compound & symmetry & method & remark & result \\
\hline
amorphous TiB (atomic ratio Ti:B = 87:13, 3.021 g/cc) & - & ML-r²SCAN+rVV10 & a learned potential made the glass & tensile modulus 177 GPa \\
BeZn₄SiAs₄Se₁₃ & I4̄ & ML-r²SCAN+rVV10 & - & hole mass 1.43 m_0 \\
film of tetragonal MnPt(101) on hexagonal CuI(101̄0) & - & ML-r²SCAN+rVV10 with HSE06 band edges & this method failed a lab check & n-type Schottky barrier height 1.84 eV \\
AlLi(TeO₃)₂ & P2₁ & ML-r2SCAN & - & hole mass 3.4 m_0 \\